# Surrogate-model predictions for possibly hypothetical materials (not first-principles results)

When Sc3Nb11Ga2Pb12O47 (R3m, No. 160) is calculated with ML-r²SCANh, the low-frequency dielectric constant is 95.